# Approximate values from a learned model for possibly hypothetical materials (not calculations)

ML-r²SCAN predicts that NbGa3 on BAs(001) has a specific interface energy γ_i of 1.20 J/m2.
ML-r²SCAN gives the Ni3Si/CdZnTe2 (001) interface a specific interface energy γ_i of 1.36 J/m2.